Machine-learning estimates, not calculations

When Hf migration by the vacancy mechanism in SiC in F-43m (3C, on Si's site, paired with a vacancy of Si, charge +2) is calculated with surrogate DFT-HSE06, the migration barrier is 6.57 eV.